At the ML-r2SCAN+rVV10 level, cubic Ga4BiO3 (space group #215) shows an average linear thermal expansion coefficient at 300 K of 11.5 ppm/°C.
At the ML-r2SCAN, quasi-harmonic to first order level, orthorhombic Sc3TaO7 (space group #20) shows a mean linear thermal expansion coefficient at 300 K from r2SCAN of 4.6 ppm/°C.
At the ML-r2SCAN level, orthorhombic CaZnSi2 (space group #63) shows an average linear thermal expansion coefficient at 300 K of 15.5 ppm/°C.
According to ML-r2SCAN, quasi-harmonic to first order, triclinic FeSi4Sb4 (space group #1) has a mean linear thermal expansion coefficient at 300 K from r2SCAN of 7.2 ppm/°C.
At the ML-r2SCAN level, LiAg2VO4 (space group I-42m) shows an average linear thermal expansion coefficient at 300 K of 10.1 ppm/°C.
According to ML-r2SCAN, La2Ir2O7 (space group Fd-3m) has an average linear thermal expansion coefficient at 300 K of 7.1 ppm/°C.
According to ML-r2SCAN, hexagonal La7Rh3 (space group #186) has an average linear thermal expansion coefficient at 300 K of 11.0 ppm/°C.
According to ML-r2SCAN, quasi-harmonic to first order, orthorhombic ordered Sr0.5Ca0.5Cu2 (space group #44) has a mean linear thermal expansion coefficient at 300 K from r2SCAN of 18.1 ppm/°C.
According to ML-r2SCAN, quasi-harmonic to first order, cubic Sc6Fe16S7Si (space group #225) has a mean linear thermal expansion coefficient at 300 K from r2SCAN of 10.8 ppm/°C.
At the ML-r2SCAN level, CuAl3TeS4 (space group C2) shows an average linear thermal expansion coefficient at 300 K of 8.0 ppm/°C.
According to ML-r2SCAN, quasi-harmonic to first order, Y5CuNi5GeTe2 (space group P21) has a mean linear thermal expansion coefficient at 300 K from r2SCAN of 12.9 ppm/°C.
According to ML-r2SCAN, quasi-harmonic to first order, Ba4Y3Lu3Bi4 (space group I-43d) has a mean linear thermal expansion coefficient at 300 K from r2SCAN of 15.7 ppm/°C.